crystal	space group	system	theory	tunnelling percent of conductivity
BaCo$_{4}$InO$_{7}$	P1	300 K	ML-r²SCAN+U	20.8